A fitted model's guesses.

When the InAs–CdMgSe (18.75% Cd) heterointerface, strained to InP (001) is calculated with ML-HSE06 + SOC, the estimated second layer's gap is 2.99 eV.